Within ML-r2SCAN+rVV10, Al<sub>6</sub>Sb<sub>4</sub>Te<sub>3</sub> (space group Cc) is found to have a mean lattice thermal conductivity with one isotope of each element at 300 K by the Boltzmann equation in r2SCAN of 7.4 W/(m K).

Within ML-r²SCAN, Hf<sub>2</sub>LiS<sub>6</sub>Sc (space group P-31m) (T/K = 300) is found to have an isotopically pure lattice thermal conductivity of 3.5 W/(m K).

ordered Y<sub>7</sub>Mg<sub>1.5</sub>Cd<sub>3.5</sub>AsO<sub>18</sub> (space group P-1) (T/K = 300) was studied in ML-r²SCAN, where its isotopically pure lattice thermal conductivity equals 3.4 W/(m K).

O<sub>6</sub>ScSr<sub>2</sub>Ta (space group P2<sub>1</sub>/c) (T/K = 300) was studied in ML-r²SCAN, where its isotopically pure lattice thermal conductivity equals 3.4 W/(m K).

At<sub>4</sub>Cs<sub>2</sub>Nd<sub>2</sub>O<sub>6</sub>SeTe (space group Pm) (temperature: 300) was studied in ML-r²SCAN, where its mean lattice thermal conductivity with one isotope of each element at 300 K by the Boltzmann equation in r2SCAN equals 0.45 W/(m K).

As<sub>16</sub>BaCd<sub>8</sub>KMo (space group P1) was studied in ML-r²SCAN, where its mean lattice thermal conductivity with one isotope of each element at 300 K by the Boltzmann equation in r2SCAN equals 0.82 W/(m K).

Ba<sub>2</sub>MgO<sub>8</sub>PbSi<sub>2</sub> (space group R3m) was studied in ML-r²SCAN, where its mean lattice thermal conductivity with one isotope of each element at 300 K by the Boltzmann equation in r2SCAN equals 1.66 W/(m K).

Within ML-r²SCAN, GeNa<sub>2</sub>O<sub>3</sub> (space group Cmc2<sub>1</sub>) (T/K = 300) is found to have an isotopically pure lattice thermal conductivity of 5.4 W/(m K).

Mg2Sc3FeGe2O12 (space group P-1) (at 300 K) was studied in ML-r2SCAN+U, where its isotopically pure lattice thermal conductivity equals 7.3 W/(m K).

HLi<sub>2</sub>O<sub>4</sub>P (space group P2<sub>1</sub>/c) (T/K = 300) was studied in ML-r²SCAN, where its isotopically pure lattice thermal conductivity equals 4.1 W/(m K).

Within ML-r²SCAN, BiO<sub>5</sub>RaV (space group P2<sub>1</sub>/m) (T/K = 300) is found to have an isotopically pure lattice thermal conductivity of 1.35 W/(m K).

Within ML-r2SCAN+rVV10, Ca5Te4Se (space group P3m1) (at 300 K) is found to have an isotopically pure lattice thermal conductivity of 2.05 W/(m K).

Within ML-r²SCAN, C<sub>8</sub>H<sub>10</sub>N<sub>4</sub>O<sub>2</sub> (space group P-1) (T/K = 300) is found to have an isotopically pure lattice thermal conductivity of 2.10 W/(m K).

Within ML-r2SCAN+rVV10, Cs2HfSe3 (space group Cmcm) (at 300 K) is found to have an isotopically pure lattice thermal conductivity of 0.56 W/(m K).

Within ML-r²SCAN, BaF<sub>6</sub>InSbZn<sub>2</sub> (space group P3) (T/K = 300) is found to have an isotopically pure lattice thermal conductivity of 0.72 W/(m K).

Within ML-r2SCAN+rVV10, Mn<sub>2</sub>Te<sub>4</sub>YZn (space group I-42m) is found to have a mean lattice thermal conductivity with one isotope of each element at 300 K by the Boltzmann equation in r2SCAN of 1.30 W/(m K).